## Cr2InO6 [C2/c]
ML-r2SCAN+U shifted to the HSE06 gap results
double refraction at long wavelengths: 0.245